# Estimates from a network trained on simulations for known or invented materials (not calculations)

monoclinic La2ZrN2 [C2/m] by ML-DFT (r2SCAN) -> DOS at the Fermi level 0.47 per eV per atom
I41/amd In2S3(001) on R-3m NaInSe2(10-14) by ML-r2SCAN+rVV10 with HSE06 band edges -> conduction band offset of In2S3 with respect to NaInSe2 -0.3 eV
orthorhombic TiMoMg [Pnma] by ML-DFT (r2SCAN) -> average speed of sound 3.5 km/s
rhombohedral ScGeS3 [R-3] by ML-r2SCAN+rVV10 shifted to the HSE06 gap -> long-wavelength birefringence 0.24
Mg4Nb2O9(0001)/tetragonal ZrO2(001) interface by ML-r2SCAN+rVV10 -> interface dipole -0.9 eV
tetragonal Zr8Mg3Ga [P4/mmm] by ML-DFT (r2SCAN) -> V/N 22 Å3/atom
hexagonal MgMo3O6 [P-6c2] by ML-DFT (r2SCAN) -> conduction-band density-of-states effective mass 9 m₀
K4Ca2SbAs [Pm] by ML-r2SCAN+rVV10 -> hole effective mass along the c axis 6 m₀
Pb4TiFe2O6S2 [P-4m2] by ML-DFT (r2SCAN) -> density 7.6 g cm⁻³
cubic Sm3Al5O12 [Ia-3d] by ML-DFT (r2SCAN) -> highest polar LO phonon frequency 826 cm⁻¹
tetragonal Cu2FeSeO4 [I-42m] by ML-r2SCAN+rVV10 and r2SCAN -> effective longitudinal optical phonon frequency 45 meV
monoclinic Ca3Sc2UN6 [C2/m] by ML-hybrid DFT (HSE06) -> estimated smallest direct band-gap energy E_g,dir 2.5 eV